The (001) surface of AlNbO4 (space group C2/m) was studied in an ML model of the study of adsorption in HSE06 (starting from r2SCAN's structures), where its HSE06 adsorption energy of OH equals 2.03 eV.
The (110) face of FeCo₂ (space group Immm) was studied in ML-r2SCAN meta-GGA, where its hydrogen adsorption energy calculated with the r²SCAN functional equals -0.61 eV.
The (111) face of La₃Al (space group Pm3̄m) was studied in an ML model of the study of adsorption in HSE06+D4 (starting from r2SCAN's structures), where its energy of adsorption of hydrogen from D4-corrected HSE06 equals -0.99 eV.
Within ML-RPBE, the (001) face of YRu₂P₂ (space group I4/mmm) is found to have an energy of hydrogen adsorption with the revised Perdew–Burke–Ernzerhof (RPBE) functional of -0.15 eV.
Within an ML model of the study of adsorption in HSE06+D4 (starting from r2SCAN's structures), the (001) face of ZnMn₃O₆ (space group Pnma) is found to have an energy of adsorption of oxygen from D4-corrected HSE06 of 2.59 eV.
The (101) face of KMg₅In₂ (space group Immm) was studied in ML-RPBE, where its COOH adsorption energy using the revised PBE functional of Hammer, Hansen and Nørskov equals -1.13 eV.
Within an ML model of the study of adsorption in HSE06 (starting from r2SCAN's structures), the (001) face of PbCu₂SiS₄ (space group P4₃22) is found to have a HSE06 adsorption energy of CO of -0.49 eV.
The (010) face of K₂Cu₃ (space group Cmcm) was studied in an ML model of the study of adsorption in HSE06 (starting from r2SCAN's structures), where its HSE06-calculated hydrogen adsorption energy ΔE_H equals -0.16 eV.
The (112̄2) face of Ti₂ISe (space group P6₃/mmc) was studied in ML-RPBE, where its energy of hydrogen adsorption with the revised Perdew–Burke–Ernzerhof (RPBE) functional equals -0.47 eV.
Within ML-RPBE, the (101̄0) face of PtHgCd (space group P6̄2m) is found to have an energy of hydrogen adsorption with the revised Perdew–Burke–Ernzerhof (RPBE) functional of -0.13 eV.
The (311) face of Mg₂CuAg (space group Fm3̄m) was studied in an ML model of the study of adsorption in HSE06 (starting from r2SCAN's structures), where its HSE06-calculated sulfur adsorption energy ΔE_S equals -1.95 eV.
Within ML-RPBE, the (100) surface of PbTb2Se4 (space group P2/m) is found to have an energy of hydrogen adsorption with the revised Perdew–Burke–Ernzerhof (RPBE) functional of 1.32 eV.
Within ML-RPBE, the (100) face of Cu₃Bi (space group I4̄3d) is found to have an energy of nitrogen adsorption with the revised Perdew–Burke–Ernzerhof (RPBE) functional of 1.39 eV.
The (0001) face of Ir₂Ta₅S₂N₆ (space group R3m) was studied in ML-RPBE, where its energy of oxygen adsorption with the revised Perdew–Burke–Ernzerhof (RPBE) functional equals 1.12 eV.
The (310) face of Cu₂Cr(SrO₃)₃ (space group C2/c) was studied in an ML model of the study of adsorption in HSE06+D4 (starting from r2SCAN+rVV10's structures), where its energy of adsorption of sulfur from D4-corrected HSE06 equals -0.44 eV.
The (0001) surface of Ti3IrAu2BIn2 (space group P-3m1) was studied in ML-r2SCAN meta-GGA, where its fluorine adsorption energy calculated with the r²SCAN functional equals 0.04 eV.